Surrogate-model predictions for materials that may not exist:

We ran ML-r²SCAN+rVV10 with HSE06 band edges on Pt (111) deposited on Ta3N5 (110) (remark: this method failed a lab check) and found that its barrier height Φ_Bn is 0.75 eV.

We ran ML-r²SCAN+rVV10 with HSE06 band edges on Cr2AlC (0001) deposited on hexagonal CdSe (0001)A (remark: this method failed a lab check) and found that its barrier height Φ_Bn is -0.02 eV.

We ran ML-r²SCAN+rVV10 with HSE06 band edges on TiGe2 (111) deposited on RbBr (100) (remark: this method failed a lab check) and found that its barrier height Φ_Bn is 2.90 eV.

When P4/mmm CuAu(110) on P4/nmm BaHCl(001) is calculated with ML-r²SCAN+rVV10 with HSE06 band edges (remark: this method failed a lab check), the barrier height Φ_Bn is 2.16 eV.